Machine-learning estimates, not calculations

We ran surrogate r2SCAN+rVV10 on ZrW$_{2}$(111) on top of Pt$_{3}$Ge(101) and found that its work of separation is 5.55 J/m². When Fe$_{3}$Si(111) on top of MnSb(10$\bar{1}$1) is calculated with surrogate r2SCAN+rVV10, the work of separation is 3.15 J/m².